Estimates for ideal, clean interfaces

compound & functional & work of separation W_sep [J m⁻²] \\
\hline
P42/mnm SnO2(101) on Fdd2 Sr3P4(010) & estimated r2SCAN+rVV10 & 1.54 \\
P63mc CdBr2(0001) [4H polytype] on Fm-3m CaS(100) & estimated r2SCAN+rVV10 & 0.25 \\